Estimates, from a fitted model

# ML-estimated fundamental gap [eV]; ML-estimated bulk modulus B [GPa]; ML-estimated highest Γ-point phonon frequency [THz]; ML-estimated thermal conductivity [W m⁻¹ K⁻¹]
Cs$_2$PtBr$_{4.19}$Cl$_{1.81}$ is 1.86 11.5 8.59 0.53
HgSe$_2$ is 1.24 46.7 7.37 0.96
Cs0.15Rb1.85PtI6 is 1.29 14.2 5.55 0.56
K$_{0.94}$Cs$_{0.06}$Fe$_2$BiO$_5$ is 1.81 90 21.5 2.88
NaCaF$_3$ is 10.81 57 12.5 3.66
AlBi₂Se₁.₃Te₀.₇BrCl₄ is 1.52 25.4 12.3 0.50
Ho0.84Dy0.16FeO3 is 2.05 185 20.0 3.73
K2BaSi2S6 [Cc] is 3.87 22.4 17.9 0.84
HgICl is 3.11 13.3 8.64 0.433
RbMg$_4$Al$_5$S$_{12}$ is 3.97 40.9 15.6 2.00
AlAgSnS$_4$ is 2.32 37.2 13.4 0.82
Tl$_2$Zn$_3$Bi$_6$Se$_{13}$ is 0.67 36.7 5.84 0.52
CsPbI0.87Br2.13 is 2.20 14.0 3.94 0.239
Al0.87In0.13N is 4.71 188 24.0 16.1
RbCe$_2$Ag$_3$Te$_5$ is 1.07 31.5 5.18 0.60
BiPd$_{0.85}$Mn$_{0.15}$SbO$_6$ is 1.52 132 21.4 3.78
Cu$_2$CdI$_4$ is 2.80 20.3 4.73 0.93
Ag$_{0.2}$Na$_{0.8}$DyO$_2$ is 4.13 104 18.5 1.55
TiNi$_{0.6}$Cr$_{0.4}$W$_{0.028}$O$_3$ is 2.00 188 22.5 3.30
Si$_{0.95}$Ge$_{0.05}$O$_2$ is 8.18 43.5 35.5 4.72
BiZn(ZnH) [P21/m] is 0.76 40.0 35.3 2.60
Cu$_5$S$_2$ is 1.66 90 10.1 1.38
Sr$_3$Sb$_2$S$_7$ is 2.06 35.8 10.7 1.05
AuNa$_3$TiTe$_4$ is 1.01 21.3 8.56 0.475
Cs$_{0.25}$Rb$_{0.75}$TaWO$_6$ is 3.59 92 31.6 1.88
Cd$_{5.76}$Mg$_{0.24}$Ge$_6$O$_{24}$H$_{12}$ is 4.29 66 64.8 2.79
Rb$_2$PtO$_3$ is 1.46 45.7 19.2 2.25
Sr$_4$SbAsO is 1.41 47.9 9.58 1.11
KAsHgS$_3$ is 2.31 21.3 11.8 0.62
MgGe0.6Sn0.4N2 [Fm-3m] is 3.03 141 23.2 12.7
CsYSe$_3$O$_8$ is 4.59 27.8 26.2 1.33
TeS$_2$ is 1.82 16.3 11.3 1.79